Approximate values: calculated results with some random noise added.

Question: For In0.1875Ga0.8125Sb/In0.9375Ga0.0625As0.9375Sb0.0625 on GaSb(001), what is the hole barrier from the first layer into the second in approximate HSE06 + SOC? Answer: about 0.47 eV.
Note that the approximate HSE06 + SOC hole barrier from the first layer into the second for the Mg0.375Hg0.625Te/Cd0.6875Mg0.3125Se0.1875Te0.8125 heterojunction, (001) orientation, at the in-plane lattice constant of CdTe is about 0.40 eV.
The hole barrier from the first layer into the second obtained with approximate HSE06 + SOC for the AlSb0.125As0.875/Ga0.0625Al0.9375As heterojunction, (001) orientation, at the in-plane lattice constant of GaAs is 0.15 eV.
The approximate dielectric-dependent hybrid + SOC functional places the hole barrier from the first layer into the second for Y0.5Bi0.5Sc0.5In0.5O3/AgTaO3 on AgTaO3(001) at about 0.45 eV.
For the Ga0.1875Al0.8125N/Ga0.3125Al0.6875N heterojunction, (0001) orientation, at the in-plane lattice constant of AlN (remark: this method failed a lab check: barrier for holes), the hole barrier from the first layer into the second expected from approximate HSE06 + SOC is about -0.01 eV.
With exchange and correlation described by approximate HSE06 + SOC, the hole barrier from the first layer into the second for Si0.375Ge0.625/Ge on Si(001) is -0.50 eV.
With exchange and correlation described by approximate dielectric-dependent hybrid + SOC, the hole barrier from the first layer into the second for the potassium niobate/LaSc0.5Ga0.5O3 heterojunction, (001) orientation, at the in-plane lattice constant of SrTiO3 is 0.2 eV.
This section concerns the Al0.0625In0.9375As/Al0.875In0.125Sb heterojunction, (001) orientation, at the in-plane lattice constant of InAs, whose hole barrier from the first layer into the second in approximate HSE06 + SOC is about -0.27 eV.
The table lists the approximate HSE06 + SOC hole barrier from the first layer into the second for the Ge0.15625Si0.84375/Sn0.03125Si0.96875 heterojunction, (001) orientation, at the in-plane lattice constant of Si0.75Ge0.25 as 0.03 eV.
What does approximate HSE06 + SOC give for the hole barrier from the first layer into the second of the Ga0.4375Al0.5625Sb/Zn0.1875Cd0.8125Se0.75Te0.25 heterojunction, (110) orientation, at the in-plane lattice constant of GaSb? 0.94 eV.
If approximate HSE06 + SOC is used for the germanium/Ga0.1875Al0.8125As heterojunction, (110) orientation, at the in-plane lattice constant of Ge, the resulting hole barrier from the first layer into the second is about 1.12 eV.
What does approximate dielectric-dependent hybrid + SOC give for the hole barrier from the first layer into the second of the β-Ga1.75Al0.25O3/β-Al0.25In0.5Ga1.25O3 heterojunction, (010) orientation, at the in-plane lattice constant of β-Ga2O3 (remark: this method failed a lab check: barrier for holes)? about -0.38 eV.
The hole barrier from the first layer into the second that approximate dielectric-dependent hybrid + SOC assigns to the β-Al1.5In0.25Ga0.25O3/β-Al0.75In0.5Ga0.75O3 heterojunction, (001) orientation, at the in-plane lattice constant of β-Al1.5In0.5O3 (remark: this method failed a lab check: barrier for holes) is about -0.43 eV.
At the approximate HSE06 + SOC level, the hole barrier from the first layer into the second for the aluminum antimonide/In0.625Al0.375As0.4375Sb0.5625 heterojunction, (001) orientation, at the in-plane lattice constant of GaSb is about -0.04 eV.
Applied to the In0.875Al0.125As0.0625Sb0.9375/indium antimonide heterojunction, (110) orientation, at the in-plane lattice constant of InSb, approximate HSE06 + SOC gives the hole barrier from the first layer into the second as -0.1 eV.
